Rough figures, taken from calculations and perturbed at random.

Approximate PBE0 predicts the (2-/3-) defect level above the top of the valence band for a nitrogen monovacancy (V_N) in wurtzite AlN (#186) (remark: at or just beyond a band edge in HSE06) to be about 6.2 eV.
Our approximate r²SCAN estimate of the binding energy of the complex ((C_Si–P_Si)^1+ formed from C_Si^0 + P_Si^1+, energy cost of separating the pair) for a carbon–phosphorus defect pair (C_Si–P_Si) in 4H-SiC (#186) is about 0.4 eV.
Within the approximate HSE06+SOC approximation, the valence-band edge of Zn0.125Mg0.875Se0.5Te0.5 above that of Zn0.6875Mg0.3125Te for Zn0.125Mg0.875Se0.5Te0.5/ZnMgTe (Zn fraction 0.6875), (001) orientation, at the in-plane lattice constant of GaSb takes the value about -0.85 eV.
Result for Ta in hcp Co at 800 K, approximate r²SCAN level, strongest segregation energy: about -0.2 eV.
What does approximate r²SCAN give for the segregation energy from bulk Si of the Ge/Si(110) heterojunction with Al on an interfacial Ge or Si site (1.59 x 10^14 cm^-2)? -0.59 eV.
The approximate r²SCAN number for the binding energy of the complex ((In_Ga–S_O)^2+ formed from In_Ga^0 + S_O^2+, energy cost of separating the pair) of an indium–sulfur defect pair (In_Ga–S_O) in monoclinic Ga2O3 is about 0.21 eV.
Going by approximate r²SCAN, the upper bound on the 3D migration barrier for V_Ni-mediated Ti_Ni diffusion in orthorhombic NiSi (remark: The lowest form has the vacancy as far from the guest as the definition allows, so they may repel, and be kept together only by the definition) should be about 3.18 eV.
Estimated upper bound on the 3D migration barrier for boron hopping between interstitial positions in zircon-type ZrSiO4 (+3 charge state) (approximate r²SCAN): 2.61 eV.
The short answer is that the approximate HSE06+SOC ΔΦBn for P_Ge at the a-Ti0.50(Si,Ge)0.50/Si0.5Ge0.5 contact (plane 5, site 3, 2 Ge + 2 Si neighbours, sample 22) is -0.9 eV.
For HgI2 on Sb2Te2Se (remark: this method failed a lab check: barrier for holes), the approximate r2SCAN+rVV10 with HSE06 band edges valence-band edge of Sb2Te2Se above that of HgI2 is about 1.5 eV.
We report the approximate r2SCAN+rVV10 ideal work of separation (W_sep) for F-43m SiGe(110) on P-4m2 HgCdTe2(100) [zincblende (110)] as about 1.13 J m-2.
Approximate HSE06 | an oxygen–oxygen defect pair (O_N–O_N) in wurtzite GaN (#186) | binding energy of the complex (neutral defects, energy cost of separating the pair) | about -0.29 eV
Checked the approximate r²SCAN segregation energy E_seg from the In0.5Ga0.5As interior for Be in place of Ga or In at the interface of In0.5Ga0.5As on InP(001) (1.43×10¹⁴ per cm²) and got about 0.0 eV.
For the unrelaxed Wad for a film of largely disordered Zr3Rh on a-Al2O3, with 2 O/nm² at the interface (remark: a learned potential made the glass), the approximate r²SCAN value is about 3.16 J m-2.
With exchange and correlation described by approximate HSE06, the binding energy of the complex (neutral defects, energy cost of separating the pair) for a silicon–vacancy defect pair (Si_Ga–V_Ga) in CuAu-I ordered In0.5Ga0.5As (#115, chemically ordered alloy) (remark: Si_Ga–v_Ga can rearrange into a lower defect; v_Ga can rearrange into a lower defect) is 1.38 eV.
